Machine-learning estimates, not calculations

As on O's site next to S on O's site in bixbyite In2O3 in Ia-3 was studied in surrogate DFT-HSE06 (remark: shallow levels aren't counted), where its ε(7+/5+) − Ev equals 0.51 eV.

In on Al's site next to Ta on Al's site in α-Al2O3 in R-3c was studied in ML-estimated DFT-HSE06 (remark: shallow levels aren't counted), where its ε(2-/3-) − Ev equals 7.99 eV.

As on N's site next to La on B's site in h-BN in P63/mmc was studied in ML-DFT-HSE06 (remark: shallow levels aren't counted), where its ε(2+/+) − Ev equals 1.23 eV.

Within estimated DFT-HSE06, the (v_N–v_N) defect complex in wurtzite GaN (remark: shallow levels aren't counted) is found to have an ε(+/0) − Ev of 2.48 eV.

Within estimated DFT-HSE06, the (Hf_W–Ni_W) defect complex in tungstenite (WS₂) in P6₃/mmc, No. 194 is found to have a pairing energy (energy cost of separating the pair) for Hf_W⁰ + Ni_W⁰ -> (Hf_W-Ni_W)⁰ of 0.27 eV.

The (Naᵢ–Oᵢ) defect complex in baddeleyite-type HfO₂ was studied in estimated DFT-HSE06, where its pairing energy (energy cost of separating the pair) for Naᵢ⁺ + Oᵢ⁺ -> (Naᵢ-Oᵢ)²⁺ equals -0.04 eV.

Within ML-predicted DFT-HSE06, the (Hᵢ–Oᵢ) defect complex in molybdenite (MoS₂) in P6₃/mmc, No. 194 is found to have a pairing energy (energy cost of separating the pair) for Hᵢ⁻ + Oᵢ⁰ -> (Hᵢ-Oᵢ)⁻ of 0.27 eV.

Within ML-estimated DFT-HSE06, the (Al_Zr–v_Zr) defect complex in monoclinic ZrO₂ in P2₁/c, No. 14 is found to have a pairing energy (energy cost of separating the pair) for EF = Ev + Eg/2 of 0.08 eV.

The (C_O–v_O) defect complex in hexagonal La₂O₃ in P3̄m1, No. 164 was studied in estimated DFT-HSE06, where its pairing energy (energy cost of separating the pair) for C_O²⁻ + v_O²⁻ -> (C_O-v_O)⁴⁻ equals -0.2 eV.

The (v_Hf–Nᵢ) defect complex in ordered Hf₀.₅Zr₀.₅O₂ in Pc, No. 7 (ordered alloy) was studied in ML-DFT-HSE06, where its pairing energy (energy cost of separating the pair) for v_Hf⁴⁻ + Nᵢ⁺ -> (v_Hf-Nᵢ)³⁻ equals 2.51 eV.

The (C_Zn–Cl_Te) defect complex in zinc-blende ZnTe was studied in ML-DFT-HSE06 (remark: shallow levels aren't counted), where its Ec − ε(3+/+) equals 2.01 eV.

Within ML-estimated DFT-HSE06, diffusion of C-site Co via C vacancies in diamond-cubic C (net charge 0) is found to have a migration barrier of 7.43 eV.

Within estimated DFT-HSE06, the (N_C–Sn_C) defect complex in 3C-SiC in F4̄3m, No. 216 is found to have a pairing energy (energy cost of separating the pair) for EF = Ev + Eg/2 of 0.26 eV.

Alᵢ diffusion in diamond-cubic Si (net charge 0) was studied in ML-estimated DFT-HSE06, where its migration barrier equals 1.43 eV.

Within estimated DFT-HSE06, the (Crᵢ–Kᵢ) defect complex in zinc-blende ZnSe in F4̄3m, No. 216 (remark: shallow levels aren't counted) is found to have an ε(3+/2+) − Ev of 0.18 eV.

Within surrogate DFT-HSE06, the (Nb_Zn–P_Zn) defect complex in B4 ZnO is found to have a pairing energy (energy cost of separating the pair) for Nb_Zn²⁺ + P_Zn⁺ -> (Nb_Zn-P_Zn)³⁺ of -0.54 eV.